# Surrogate-model predictions for known or invented materials (not first-principles results)

According to ML-GW (G₀W₀@r2SCAN), Tm2AlGeBi2Te9 [R-3] (remark: 4f levels left out) has a predicted energy band gap of 0.85 eV. At the ML-DFT-HSE06 level, tetragonal Cu2LaNpO2S2 [P4/mmm, #123] shows a predicted energy band gap of 1.91 eV.